Learned estimates of DFT results for known or invented materials (not simulated directly).

1. CdS1−xSex (x = 0.375)–InxGa1−xAs (x = 0.375) heterointerface, strained to InP (110): ML-HSE06 + SOC (remark: this method failed a lab check) electron barrier from CdS0.625Se0.375 into In0.375Ga0.625As -0.1 eV
2. Ge–Si1−xSnx (x = 0.84375) heterointerface, strained to Ge (110): ML-HSE06 + SOC (remark: this method failed a lab check) electron barrier from Ge into Si0.15625Sn0.84375 -0.3 eV
3. Si1−xGex (x = 0.875)–AlxGa1−xAs (x = 0.6875) heterointerface, strained to GaAs (001): ML-HSE06 + SOC (remark: this method failed a lab check) electron barrier from Si0.125Ge0.875 into Al0.6875Ga0.3125As 0.1 eV
4. Si0.0625Ge0.9375/Si0.25Ge0.75 on Ge(001): ML-HSE06 + SOC (remark: this method failed a lab check) electron barrier from Si0.0625Ge0.9375 into Si0.25Ge0.75 -0.1 eV
5. AlxGa1−xAs (x = 0.4375)–ZnxMg1−xSe (x = 0.8125) heterointerface, strained to Si0.875Ge0.125 (001): ML-HSE06 + SOC (remark: this method failed a lab check) electron barrier from Al0.4375Ga0.5625As into Zn0.8125Mg0.1875Se -0.2 eV
6. InxGa1−xAs (x = 0.8125)–InAs1−xPx (x = 0.6875) heterointerface, strained to In0.125Al0.875Sb (001): ML-HSE06 + SOC (remark: this method failed a lab check) electron barrier from In0.8125Ga0.1875As into InAs0.3125P0.6875 0.3 eV
7. In0.75Ga0.25As0.375P0.625/Al0.375Ga0.625Sb on GaAs0.1875Sb0.8125(110): ML-HSE06 + SOC (remark: this method failed a lab check) electron barrier from In0.75Ga0.25As0.375P0.625 into Al0.375Ga0.625Sb 1.0 eV
8. AlxGa1−xN (x = 0.25)–InxAl1−xN (x = 0.25) heterointerface, strained to GaN (0001): ML-HSE06 + SOC (remark: this method failed a lab check) electron barrier from Al0.25Ga0.75N into In0.25Al0.75N -0.2 eV